Machine-learning estimates, not calculations

According to estimated HSE, a La_{Hf}-B_{Hf} pair in monoclinic hafnia (No. 14) has a binding energy (positive if they attract) (B_Hf(-1) + La_Hf(-1) → B_Hf–La_Hf(-2)) of 0.7 eV.

According to ML-estimated HSE, a Ti_{Mo}-Ta_{Mo} pair in 2H-molybdenum disulphide has a binding energy (positive if they attract) (Fermi level at the conduction band's bottom) of -1.01 eV.